Rough figures, taken from calculations and perturbed at random

* wurtzite AlN [P63mc], Ge on Al's site next to S on N's site: approximate HSE binding energy (positive if they attract) (Ge_Al(-1) + S_N(0) + e⁻ → Ge_Al–S_N(-2)) 1.55 eV
* monoclinic HfO2 [P2_1/c], La_Hf–Nb_Hf pair: approximate HSE (remark: the host may rearrange around La_Hf(+2)) binding energy (positive if they attract) (Fermi level at the host's own trapped hole's level) 0.02 eV
* GaP, V_Ga–V_P pair: approximate HSE (remark: v_Ga can rearrange into a lower defect; v_P can rearrange into a lower defect) binding energy (positive if they attract) (v_Ga(0) + v_P(+2) → v_Ga–v_P(+2)) 2.18 eV
* monoclinic ZrO2, Ge_Zr–La_Zr pair: approximate HSE (remark: the host may rearrange around La_Zr(+2)) binding energy (positive if they attract) (Fermi level at the host's own trapped hole's level) 0.54 eV
* 4H-SiC, As_Si–Si_C pair: approximate HSE (remark: As_Si–Si_C can rearrange into a lower defect) binding energy (positive if they attract) (Fermi level at the conduction band's bottom) 0.73 eV
* beta-Ga2O3 [C2/m], N on O's site next to interstitial H: approximate HSE binding energy (positive if they attract) (N_O(+1) + H_i(+1) → N_O–H_i(+2)) -0.17 eV
* Si, In_Si–C_i pair: approximate HSE binding energy (positive if they attract) (In_Si(-1) + C_i(+1) → In_Si–C_i(0)) 1.27 eV
* tetragonal GeO2, V_Ge–H_i pair: approximate HSE (remark: the host may rearrange around v_Ge–H_i(0); v_Ge–H_i can rearrange into a lower defect; the host may rearrange around v_Ge(-1); v_Ge can rearrange into a lower defect) binding energy (positive if they attract) (v_Ge(-1) + H_i(+1) → v_Ge–H_i(0)) 2.58 eV
* 2H-WS2 [P6_3/mmc], O_S–Re_W pair: approximate HSE (remark: the donor level of Re_W is probably too deep) binding energy (positive if they attract) (O_S(0) + Re_W(0) → O_S–Re_W(0)) 0.05 eV
* wurtzite ZnO [P63mc], vacancy of O next to a vacancy of Zn: approximate HSE binding energy (positive if they attract) (Fermi level at the valence band's top) 0.68 eV
* rhombohedral LaAlO3, Hf_Al–Mg_Al pair: approximate HSE binding energy (positive if they attract) (Hf_Al(+1) + Mg_Al(+1) → Hf_Al–Mg_Al(+2)) -0.18 eV
* Ge, Al_Ge–B_Ge pair: approximate HSE binding energy (positive if they attract) (Fermi level at mid-gap) -0.02 eV
* θ-Al2O3 [C2/m], Ga on Al's site next to interstitial H: approximate HSE binding energy (positive if they attract) (Ga_Al(0) + H_i(+1) → Ga_Al–H_i(+1)) 0.25 eV
* α-quartz SiO2 [P3_221], Sn_Si–Cu_i pair: approximate HSE binding energy (positive if they attract) (between neutral defects) 1.98 eV
* zinc-blende GaSb [F-43m], Zn on Ga's site next to a vacancy of Sb: approximate HSE (remark: the host may rearrange around Zn_Ga–v_Sb(-2); v_Sb(-1) can rearrange into a lower defect; v_Sb can rearrange into a lower defect) binding energy (positive if they attract) (Fermi level at the conduction band's bottom) 0.73 eV
* sinoite (Si2N2O), C_N–V_N pair: approximate HSE (remark: C_N–v_N(0) can rearrange into a lower defect; C_N–v_N can rearrange into a lower defect; v_N(0) can rearrange into a lower defect; v_N can rearrange into a lower defect) binding energy (positive if they attract) (between neutral defects) 1.27 eV
* cubic CaF2, Na_Ca–Na_Ca pair: approximate HSE binding energy (positive if they attract) (Na_Ca(0) + Na_Ca(0) → Na_Ca–Na_Ca(0)) 0.43 eV
* InGaZnO4 [P2/m], F_O–Li_Zn pair, an ordered alloy: approximate HSE binding energy (positive if they attract) (F_O(+1) + Li_Zn(-1) → F_O–Li_Zn(0)) 0.86 eV
* bixbyite In2O3 [Ia-3], Si on In's site next to Sn on In's site: approximate HSE binding energy (positive if they attract) (Fermi level at the conduction band's bottom) -0.18 eV
* zinc-blende Si0.5Ge0.5, Sb_Si–V_Si pair, an ordered alloy: approximate HSE (remark: Sb_Si–v_Si(-1) can rearrange into a lower defect; Sb_Si–v_Si can rearrange into a lower defect) binding energy (positive if they attract) (Sb_Si(+1) + v_Si(-2) → Sb_Si–v_Si(-1)) 0.99 eV
* ZrSiO4 [I41/amd], vacancy of Si next to interstitial H: approximate HSE (remark: the host may rearrange around v_Si–H_i(+1); v_Si(0) can rearrange into a lower defect; the host may rearrange around v_Si(0); v_Si can rearrange into a lower defect) binding energy (positive if they attract) (v_Si(0) + H_i(+1) → v_Si–H_i(+1)) 1.87 eV
* h-BN, Mg_B–V_B pair: approximate HSE (remark: Mg_B–v_B(+1) can rearrange into a lower defect; Mg_B–v_B can rearrange into a lower defect; v_B can rearrange into a lower defect) binding energy (positive if they attract) (Mg_B(+1) + v_B(0) → Mg_B–v_B(+1)) 3.49 eV
* hexagonal La2O3 [P-3m1], Al on La's site next to a vacancy of La: approximate HSE (remark: the host may rearrange around Al_La–v_La(0); Al_La–v_La can rearrange into a lower defect; the host may rearrange around v_La(0)) binding energy (positive if they attract) (Fermi level at the host's own trapped hole's level) -0.37 eV
* GaN, P_N–P_N pair: approximate HSE binding energy (positive if they attract) (between neutral defects) 0.31 eV